Estimated by a model fitted to DFT

ML-HSE06 gives vacancy-assisted diffusion of substitutional K on C sites in 3C-SiC (F-43m, cubic) (singly positive) a migration barrier of 5.31 eV.